Estimates, from a fitted model

RT ML-estimated refractive index of Ba₄Te₄O₁₃: 1.95